Estimates, from a fitted model

Columns: ML-estimated Poisson's ratio σ; ML-estimated bulk modulus [GPa]; ML-estimated enthalpy of formation ΔH_f [eV atom⁻¹]; ML-estimated thermal conductivity [W/(m K)]
MnHgNiAl2 is 0.28, 96, -0.31, 20.5
K2Pd0.25Ir0.75F6 is 0.31, 28.4, -2.4, 1.45
BaB2H13C3 is 0.29, 15.8, -0.36, 2.31
Au₅AlSc₂KF₂₅ is 0.25, 18.8, -2.2, 1.12
CaCu(SnO3)2 is 0.30, 150, -2.0, 4.35
LuCu2Pb is 0.33, 92, -0.32, 33.2
Al₀.₈Co₆.₃₂Mo₀.₄₄V₀.₄₄ is 0.30, 195, -0.11, 15.4
Sb₂N₃ is 0.23, 54, 0.40, 10.2
VTiIr is 0.30, 220, -0.66, 21.5
InSi is 0.29, 59, 0.08, 14.9
MoSn₂ is 0.27, 117, -0.05, 6.6
Ag₂ZnN₄O₁₂ is 0.36, 27.6, -0.43, 0.87
Fe₂Al₁₀Tm is 0.22, 115, -0.32, 5.9
Ni₄Sb₈.₅Sn₃.₅ is 0.28, 76, -0.23, 21.5
Ru₆Al₁₁Ge₆ is 0.29, 144, -0.48, 14.5
ErO₀.₅Se₁.₅C₂ is 0.30, 40.3, -0.9, 2.58
Mg₂Y₂Cs₃ is 0.27, 8.3, 0.01, 3.58
Al₀.₇₆Pt₀.₀₄Co₆.₃₂W₀.₈₈ is 0.29, 211, -0.10, 19.0
Zn0.9Al0.1 is 0.28, 77, -0.07, 58
Si₀.₉₅Ge₀.₀₅O₂ is 0.10, 43.5, -3.1, 4.72
GeB₆H₈N₃ is 0.26, 15.7, -0.42, 3.52
CoNaCa₂N₂ is 0.27, 70, -0.69, 3.23
Sc₈BaO₁₃ is 0.28, 168, -3.9, 4.59
Ba₀.₉₂Co₄Sn₈.₅₅Sb₃.₄₅ is 0.26, 85, -0.25, 6.0